Compound & Symmetry & Case & Functional & Remark & Result \\
\hline
amorphous indium-silicon-antimony-selenium (7 at.% In, 7 at.% Si, 42 at.% Sb and 44 at.% Se) & - & - & ML-r²SCAN+D3 & a learned potential made the glass & formation energy per atom -0.18 eV per atom \\
TiFeIrAl & F-43m & - & ML-DFT-HSE06 & - & electronic contribution to the dielectric constant 22.7 \\
amorphous Al/Y-doped SiO2 (12 cation % Al and 11 cation % Y) & - & - & an ML model of a learned potential & - & density 2.53 g/cm³ \\
ZrFe4CuSn4 & P4/nmm & - & ML-DFT-r2SCAN & - & electrical resistivity at 300 K 52 μΩ·cm \\
NiSn5W3Se4O10 & R3m & - & ML-r²SCAN+rVV10 & - & heat of formation -1.40 eV per atom \\
amorphous Sb17In7Se76 & - & - & ML-r²SCAN+rVV10 & a learned potential made the glass & formation energy per atom -0.12 eV per atom \\
KBeB5O9 & P2_1/c & Pd-for-Be substitution (PdBe) & ML-DFT-HSE06 & further charges may be stable & (0/−1) level relative to the valence band maximum 5.04 eV \\
Au & Fm-3m & dilute Ag solute & ML-DFT-r2SCAN & - & heat of solution with respect to the pure elemental solute -0.20 eV \\
rhombohedral Ti2O3(11-20) contact on trigonal Pr2O2Se(0001) & - & - & ML-r²SCAN+rVV10 with HSE06 band edges & this method failed a lab check; 4f levels left out & φ_Bn 0.65 eV \\
Ta2MoPb & P4/nmm & (0 0 1)-oriented surface & ML-DFT-r2SCAN & - & vacuum work function 4.15 eV \\
amorphous Te-Al-Ti-O (cation ratio Te:Al:Ti = 74:20:6) & - & - & ML-DFT-r2SCAN & a learned potential made the glass & ε(0) 17.3 \\
Pb5Si3O14 & R-3m & (0001)-oriented surface & ML-DFT-r2SCAN & - & surface energy 0.59 J/m² \\